Properties predicted by machine learning for materials that may not exist (not simulated directly).

Cs2Pa3OsO12 (R-3m) by ML-DFT (r2SCAN) → cohesive energy 6.23 eV atom⁻¹
B1 Ge1 Li1 O3 (#174) by ML-r2SCAN+U and HSE06 → largest effective transverse piezoelectric coefficient of a clamped film 0.43 C/m²